ML estimates

ML-HSE06 + SOC gives In$_{0.1875}$Ga$_{0.8125}$P/AlAs$_{0.5625}$P$_{0.4375}$ grown on GaAs$_{0.375}$P$_{0.625}$(001) (remark: this method failed a lab check) an electron barrier from the first layer into the second of -0.47 eV.
ML-r2SCAN predicts that the interface between crystalline Mo$_{3}$Pd and amorphous HfO$_{2}$, with 4.5 interfacial O atoms per nm² (remark: a learned potential made the glass; this method failed a lab check) has an effective work function of 4.51 eV.
ML-r2SCAN+rVV10 with HSE06 band edges predicts that the rock-salt TbAs (100)/cubic GaN (100) interface (remark: this method failed a lab check; 4f levels left out) has an electron barrier of 1.17 eV.
ML-r2SCAN predicts that AlGaN$_{2}$ (0001) with a RhAs overlayer has an interface energy of 1.41 J/m².
ML-r2SCAN predicts that Ag and Al on each other's sites in Ag$_{2}$InAlTe$_{4}$ (No. 7) (charge: 0) has an energy to exchange two nearby atoms of 1.04 eV.
ML-r2SCAN, quasi-harmonic to first order predicts that V$_{3}$Cr$_{3}$GaSn (No. 206) has a mean linear thermal expansion at 300 K by r2SCAN of 13.0 10⁻⁶/K.
ML-r2SCAN predicts that Ba$_{5}$Ta$_{6}$O$_{18}$ (No. 47) has a formation energy of -3.20 eV/atom.
ML-r2SCAN+rVV10 gives amorphous Si-Ti-P-O (cation ratio Si:Ti:P = 77:15:8) (remark: a learned potential made the glass) a density of 2.35 g/cm³.
ML-r2SCAN+rVV10 predicts that Rb$_{3}$Li$_{7}$Cd$_{2}$Cl$_{14}$ (No. 129) (remark: without LO-TO splitting) has a highest zone-center phonon frequency of 412 cm-1.
ML-HSE06 gives MgNiGa4O8 (R3m) a predicted band gap of 3.29 eV.
ML-r2SCAN gives Ac7Al2In7O24 (Pm-3m) a static dielectric constant of 30.4.
ML-r2SCAN+rVV10 predicts that amorphous AlSiON (28.2 at.% Al, 15.2 at.% Si, 24.9 at.% O and 31.7 at.% N) (remark: a learned potential made the glass) has a Young's modulus of 198 GPa.